Estimates, from a fitted model

Each compound, then its ML-estimated band gap [electronvolts]
P-3m1 Sr3Ta2ZnO9 | 4.45
Cu0.28Ca0.72O | 1.74
Tl4Ge0.1Pb0.9Te3 | 0.26
LiCr3S5 | 1.12
RbAg5(PSe4)2 | 1.81
RbIn0.99Lu0.01S2 | 3.22
In2SiTe3 | 0.71
KCaPO4 | 7.66